| crystal | symmetry | theory | volume per atom [A^3/atom] |
|---|---|---|---|
| ordered Ag<sub>2</sub>Ga<sub>0.5</sub>Al<sub>0.5</sub> | P-6m2 | ML-DFT-r2SCAN | 17 |
| Au7Pd5 | C2/m | ML-DFT-r2SCAN | 16 |
| Sc2Ni3IrCu4 | P-4m2 | ML-DFT-r2SCAN | 13 |
| PbB<sub>2</sub>MgTi<sub>2</sub>O<sub>9</sub> | P3c1 | ML-DFT-HSE06 | 11 |
| PdLiKCl<sub>6</sub> | P312 | ML-r2SCAN+rVV10 | 26 |
| Pd<sub>4</sub>LaGe<sub>12</sub> | Im-3 | ML-DFT-r2SCAN | 19 |
| RuZr<sub>2</sub>O<sub>6</sub> | P2/c | ML-DFT-r2SCAN | 11 |
| WCu<sub>3</sub>Se<sub>4</sub> | Pm-3m | ML-DFT-r2SCAN | 21 |